Surrogate-model predictions for known or invented materials (not calculations).

With ML-r2SCAN+rVV10, we obtain for a-SiO2-ZrO2-GeO2 (molar ratio 60:22:18) (remark: a learned potential made the glass) a gravimetric density of 3.06 g cm⁻³. Calculations on amorphous B96Al4 oxide with ML-r2SCAN+rVV10 (remark: a learned potential made the glass) yield a gravimetric density of 2.05 g cm⁻³. With ML-r2SCAN+rVV10, we obtain for a-Al2O3–Ta2O5–Li2O (61 mol% Al2O3, 32 mol% Ta2O5, 7 mol% Li2O) (remark: a learned potential made the glass) a gravimetric density of 5.22 g cm⁻³. With ML-r2SCAN meta-GGA, we obtain for amorphous Ni73Co6Si21 alloy (at.%) (remark: a learned potential made the glass) a gravimetric density of 8.05 g cm⁻³. Calculations on a-HfO2–Al2O3–Nb2O5 (88.9 mol% HfO2, 9.4 mol% Al2O3, 1.7 mol% Nb2O5) with ML-r2SCAN+rVV10 (remark: a learned potential made the glass) yield a gravimetric density of 8.57 g cm⁻³. With ML-r2SCAN+rVV10, we obtain for a-Hf48As52 (at.%) (remark: a learned potential made the glass) a gravimetric density of 10.24 g cm⁻³. With ML-r2SCAN+rVV10, we obtain for a-La2O3–BaO–P2O5–SiO2 (53.2 mol% La2O3, 31.7 mol% BaO, 5.6 mol% P2O5, 9.5 mol% SiO2) (remark: a learned potential made the glass) a gravimetric density of 5.71 g cm⁻³. With ML-r2SCAN+rVV10, we obtain for amorphous Ti88Ba12 oxide (remark: a learned potential made the glass) a gravimetric density of 4.18 g cm⁻³. With ML-r2SCAN+rVV10, we obtain for amorphous La88Al12 oxynitride with 35% N (remark: a learned potential made the glass) a gravimetric density of 5.94 g cm⁻³. Calculations on a-La2O3-Al2O3 (molar ratio 69:31) with ML-r2SCAN+rVV10 (remark: a learned potential made the glass) yield a gravimetric density of 5.52 g cm⁻³. With ML-r2SCAN+rVV10, we obtain for a-Y2O3–Nb2O5–ZnO (57.9 mol% Y2O3, 29 mol% Nb2O5, 13.1 mol% ZnO) (remark: a learned potential made the glass) a gravimetric density of 5.21 g cm⁻³. With ML-r2SCAN+rVV10, we obtain for a-HfO2–MgO–Al2O3 (85.1 mol% HfO2, 12.3 mol% MgO, 2.6 mol% Al2O3) (remark: a learned potential made the glass) a gravimetric density of 8.79 g cm⁻³. With ML-r2SCAN+rVV10, we obtain for a-La2O3–HfO2–Sc2O3 (35.1 mol% La2O3, 47.3 mol% HfO2, 17.6 mol% Sc2O3) (remark: a learned potential made the glass) a gravimetric density of 6.77 g cm⁻³. With ML-r2SCAN meta-GGA, we obtain for amorphous Ta61Zr23W16 (remark: a learned potential made the glass) a gravimetric density of 13.89 g cm⁻³. Calculations on a-Ga8Te63Se29 (at.%) with ML-r2SCAN+rVV10 (remark: a learned potential made the glass) yield a gravimetric density of 5.35 g cm⁻³. Calculations on a-ZnO–In2O3–Ga2O3–SnO2 (45.5 mol% ZnO, 15.6 mol% In2O3, 14.3 mol% Ga2O3, 24.7 mol% SnO2) with ML-r2SCAN+rVV10 (remark: a learned potential made the glass) yield a gravimetric density of 6.12 g cm⁻³.